Properties predicted by machine learning for materials that may not exist (not first-principles results).

ML-DFT-r2SCAN gives pyrochlore Dy₂Sn₂O₇ an average LTC at 300 K excluding isotope scattering, from r2SCAN Boltzmann transport calculations of 3.4 W/m-K. ML-DFT-r2SCAN predicts that monoclinic NaAl₂TlSe₃S (C2) (calculated at 300 K) has an isotope-pure lattice thermal conductivity (LTC) of 0.64 W/m-K.